Learned estimates of DFT results for real and hypothetical materials (not simulated directly).

At the ML-hybrid DFT (HSE06) level, Na₂SrMg(PO₄)₂ [No. 15] shows a predicted bandgap of 7.1 eV.

At the ML-hybrid DFT (HSE06) level, FrLi₄NdAs₂P₁₄ [No. 2] (remark: 4f levels left out) shows a predicted bandgap of 2.0 eV.